Approximate values from a learned model for known or invented materials

ML-r2SCAN+rVV10 run on Zn(0001) on NbN(001) (rock salt structure) (remark: this method failed a lab check) finished: work of interfacial separation per unit area = 1.29 J/m^2
ML-G0W0 with spin-orbit coupling run on TlTaW2Se6 (space group P-62m) finished: predicted band gap E_g = 1.35 eV